compound	symmetry	system	method	total energy change on exchanging the positions of two nearby atoms [eV]
Re6Au2Se7S	P21/c	Au and Re on each other's sites, charge: 0	ML-r2SCAN meta-GGA	3.14
Ni3Si	Pm-3m	Ni and Si on each other's sites, charge: 0	ML-r2SCAN meta-GGA	1.65
Sc3In	P63/mmc	In and Sc on each other's sites, charge: 0	ML-r2SCAN meta-GGA	1.51
orthorhombic TaRhGe	Pnma	(Rh_Ta + Ta_Rh) defect complex, charge: 0	ML-r2SCAN meta-GGA	2.35